Surrogate-model predictions (not calculations):

tetragonal Ca1 Ga6 Rh1 (201) (space group #123)
functional: ML-RPBE
adsorption energy of OH by RPBE: -0.73 eV

cubic Te3 Y4 Zn1 (110) (space group #221)
functional: an ML model of the study of adsorption in HSE06+D4 (starting from r²SCAN's structures)
adsorption energy of CO by HSE06+D4: -1.72 eV

rhombohedral Ir1 Ta1 (0001) (space group #166)
functional: ML-RPBE
adsorption energy of OH by RPBE: -0.98 eV

VRuRhAl (space group F-43m), (100) surface
functional: ML-RPBE
adsorption energy of H by RPBE: -0.50 eV